# Neural-network predictions for real and hypothetical materials (not calculations)

According to ML-r²SCAN+rVV10, ScInTeSe [R3m, No. 160] (at 300 K) has a median group speed of heat-conducting phonon modes of 1.58 km s⁻¹.

At the ML-r²SCAN level, C21H36O8 [P1, No. 1] shows a sub-bandgap reflectance of 0.0449.

According to ML-r²SCAN, BaCuSn4 [P21/m, No. 11] has an atomisation energy per atom including spin-orbit effects of 3.25 eV/atom.

At the ML-r²SCAN level, GdPa7O19 [P-6c2, No. 188] shows a highest longitudinal-optic (LO) polar mode frequency of 716 cm^-1.